A fitted model's guesses for real and hypothetical materials (not calculations):

CuPd(110) bonded to CuAl2-structured Mo2B(101); ML-r2SCAN+rVV10 (remark: this method failed a lab check); work of separation: 4.12 J/m²
monoclinic Mg5MnSe6 in C2, #5, interstitial Mg (Mg_i) diffusion, ion charge: 2, path: the easiest; ML-HSE06 on a learned potential's paths; migration barrier: 0.74 eV
melt-quenched amorphous Te-Sb-P-S (7 at.% Sb, 7 at.% P and 5 at.% S, balance Te); ML-r2SCAN with HSE06's shift (remark: a learned potential made the glass; this method failed a lab check); predicted Tauc gap: 0.50 eV
monolayer PdS2 on RuO2(110); ML-r2SCAN+rVV10 with HSE06 band edges (remark: this method failed a lab check); electron barrier: 1.20 eV